Estimated by a model fitted to DFT

Q: What does ML-estimated r²SCAN+rVV10 give for Pm-3m MgPd(110) on P42/mnm SnO2(110) (remark: this method failed a lab check: work of separation)?
A: The work of separation is 1.95 J m⁻².

Q: What does ML-estimated r²SCAN+rVV10 give for cubic BAs(110) deposited on tetragonal FeF2(001)?
A: The work of separation is 0.91 J m⁻².

Task: estimate the ML-estimated r²SCAN+rVV10 result for tetragonal TiGa3(001) deposited on rhombohedral NaN3(01-12) (remark: this method failed a lab check: work of separation).
Answer: work of separation 0.83 J m⁻²

Task: estimate the ML-estimated r²SCAN+rVV10 result for P63/mmc Dy(0001) on P6/mmm AlB2(0001).
Answer: work of separation 4.47 J m⁻²

Task: estimate the ML-estimated r²SCAN+rVV10 result for hexagonal Mg(10-11) deposited on rhombohedral BaTiO3(11-20) (remark: this method failed a lab check: work of separation).
Answer: work of separation 1.26 J m⁻²

Q: What does ML-estimated r²SCAN+rVV10 give for orthorhombic Rb2ZnCl4(010) deposited on monoclinic ScNbO4(110)?
A: The work of separation is 0.5 J m⁻².

Task: estimate the ML-estimated r²SCAN+rVV10 result for I4/mcm W5Si3(101) on Cmcm BaCu4S3(010) (remark: this method failed a lab check: work of separation).
Answer: work of separation 1.39 J m⁻²

Q: What does ML-estimated r²SCAN+rVV10 give for tetragonal TiAl(001) deposited on orthorhombic Bi2Al4O9(100) (remark: this method failed a lab check: work of separation)?
A: The work of separation is 3.41 J m⁻².